Estimated by a model fitted to DFT

[estimated r2SCAN+rVV10] Pnma Nb2C(100) on Pmn21 AgCd2GaS4(100) (remark: this method failed a lab check: work of separation): ideal work of separation = 2.6 J/m^2
[estimated r2SCAN+rVV10] bcc Nb(110) on a cubic K2SiF6(110) substrate (remark: this method failed a lab check: work of separation): ideal work of separation = 0.5 J/m^2
[estimated r2SCAN+rVV10] orthorhombic HfSi(210) on an AlB2-type ThNi2(10-11) substrate: ideal work of separation = 2.9 J/m^2
[estimated r2SCAN+rVV10] CsCl-type NdHg(111) on a fcc Co(111) substrate: ideal work of separation = 2.8 J/m^2
[estimated r2SCAN+rVV10] cubic LuMg(100) on a cubic CaS(100) substrate (remark: this method failed a lab check: work of separation): ideal work of separation = 1 J/m^2
[estimated r2SCAN+rVV10] half-Heusler YPtSb(100) on a rock-salt LiI(100) substrate: ideal work of separation = 0.5 J/m^2
[estimated r2SCAN+rVV10] I41/amd TiO2(101) on P2/c YTaO4(001): ideal work of separation = 1.3 J/m^2
[estimated r2SCAN+rVV10] hexagonal Y5Ge3(0001) on a hexagonal CaAgP(10-10) substrate (remark: this method failed a lab check: work of separation): ideal work of separation = 2.4 J/m^2
[estimated r2SCAN+rVV10] Mg(0001) on HfGeO4(001) (scheelite structure) (remark: this method failed a lab check: a work of adhesion's change between two substrates): ideal work of separation = 1.3 J/m^2
[estimated r2SCAN+rVV10] hexagonal Ru(10-10) on a hexagonal Mg(10-10) substrate: ideal work of separation = 3.4 J/m^2
[estimated r2SCAN+rVV10] hexagonal Ti(10-11) on a bcc W(100) substrate: ideal work of separation = 6.1 J/m^2
[estimated r2SCAN+rVV10] Fm-3m CoSi2(111) on F-43m YNiBi(100) (remark: this method failed a lab check: work of separation): ideal work of separation = 2.4 J/m^2
[estimated r2SCAN+rVV10] Ir(111) bonded to N-terminated Ta2N(11−21) (remark: this method has passed no lab check, and failed one on pairs that react): ideal work of separation = 3.4 J/m^2
[estimated r2SCAN+rVV10] Pm-3m PrB6(111) on Fm-3m Co2MnGa(110): ideal work of separation = 2.7 J/m^2
[estimated r2SCAN+rVV10] trigonal MgO2H2(0001) on an orthorhombic BaCl2(001) substrate: ideal work of separation = 0.4 J/m^2
[estimated r2SCAN+rVV10] Pm-3m FeCo(110) on C2/m TiO(001): ideal work of separation = 3.1 J/m^2
[estimated r2SCAN+rVV10] R-3m RbHoSe2(10-14) on F-43m TiNiSn(110): ideal work of separation = 1.1 J/m^2
[estimated r2SCAN+rVV10] I4/mmm ZrAl3(001) on I-42d CdSnP2(100) (remark: this method failed a lab check: work of separation): ideal work of separation = 1.7 J/m^2
[estimated r2SCAN+rVV10] orthorhombic YGe(001) on a tetragonal LaCuOSe(100) substrate (remark: this method failed a lab check: work of separation): ideal work of separation = 1.3 J/m^2
[estimated r2SCAN+rVV10] hexagonal Dy(10-10) on a cubic CaO(100) substrate (remark: this method failed a lab check: work of separation): ideal work of separation = 1 J/m^2
[estimated r2SCAN+rVV10] tetragonal Ba2Nb5O9(001) on an orthorhombic VB(010) substrate: ideal work of separation = 4.6 J/m^2
[estimated r2SCAN+rVV10] WC-type MoP(0001) on a tetragonal SnO2(101) substrate (remark: this method failed a lab check: work of separation): ideal work of separation = 3.8 J/m^2
[estimated r2SCAN+rVV10] CuZn(110) bonded to Li3PO4(010) (remark: this method failed a lab check: a work of adhesion's change between two substrates): ideal work of separation = 0.6 J/m^2
[estimated r2SCAN+rVV10] hexagonal Ni3N(0001) on a hexagonal Ru(0001) substrate: ideal work of separation = 5.3 J/m^2